Neural-network predictions (not first-principles results):

Calculations on AgFeGeO4 (space group P-1) with ML-r2SCAN yield a low-frequency dielectric constant of 10.8.
Calculations on a rhombohedral Mo3Te4 (10-11) contact on trigonal ZrSe2 (0001) with ML-r2SCAN+rVV10 with HSE06 band edges (remark: this method failed a lab check) yield an n-type SBH of 0.25 eV.
Calculations on the (001) surface of Gd6SiSn2S15 (space group I-4m2) with ML-r2SCAN+rVV10 yield a γ_surf of 0.74 J m-2.
With ML-r2SCAN, we obtain for amorphous silicon phosphorus oxynitride (P/(Si+P) = 0.12, N/(N+O) = 0.1) (remark: a learned potential made the glass) a static k value of 4.23.
Calculations on the Al0.125Ga0.875Sb/Hg0.0625Mg0.9375S0.625Se0.375 interface, strained to GaSb (001) with ML-HSE06+SOC (remark: this method failed a lab check) yield an electron barrier from Al0.125Ga0.875Sb into Hg0.0625Mg0.9375S0.625Se0.375 of -0.05 eV.
Calculations on O on the Cd site in ordered Mg0.5Cd0.5O (space group P3m1) with ML-r2SCAN+rVV10 with HSE06 band edges (remark: further charges may be stable) yield a (0/+1) level relative to the valence band maximum of 1.00 eV.
With ML-HSE06, we obtain for a native Ni interstitial in Mg4NiO5 (space group C2/m) (remark: further charges may be stable) a (0/+1) level relative to the valence band maximum of 3.78 eV.
Calculations on La2ZnSi (space group Imm2) with ML-r2SCAN yield a predicted E_gap of 0.00 eV.
With ML-r2SCAN, we obtain for a-Ge0.41Te0.3S0.29 (remark: a learned potential made the glass) a static k value of 17.9.
With ML-r2SCAN, we obtain for ordered MgSn0.125Ge0.875ON (space group Cm) an electronic contribution to the dielectric constant from r2SCAN of 4.60.
With ML-r2SCAN, we obtain for the PbSn/amorphous Al2O3 interface (remark: a learned potential made the glass) a work of separation with slabs frozen at the interface geometry of 0.31 J m-2.
With ML-r2SCAN+rVV10, we obtain for Zn(0001) on VB(111) (CrB structure) (remark: this method failed a lab check) a work of interfacial separation per unit area of 2.49 J m-2.
With ML-r2SCAN, we obtain for the (20-1) surface of Cs4ReO4 (space group C2/m) an OOH adsorption energy (r2SCAN) of 1.84 eV.
Calculations on AlLa(AsO4)2 (space group I-4m2) with ML-r2SCAN+U and HSE06 yield a low-frequency dielectric constant of 11.8.
With ML-r2SCAN+rVV10, we obtain for BeGa2GeN4 (space group I-42m) a hole effective mass m_h* of 0.92 m_e.
With ML-r2SCAN+rVV10, we obtain for bilayer CaCl2 (remark: this method failed a lab check) a separation work of 0.194 J m-2.